Estimates, from a fitted model

Table. ML-estimated bandgap [electronvolts].
SiO: 3.0
Gd₂Sb₂Se₉Tl₂: 1.0
HoCuW₁.₆Te₀.₄O₈: 2.2
KSc0.95Ga0.05S2O6 (Pnma): 5.5
KSn₀.₉₇Ge₀.₀₃Sb: 0.54
Zn0.62Cd0.38Te: 2.0
BiI0.5Br0.5: 0.15
Sr₃Gd₂P₄S₁₆: 3.3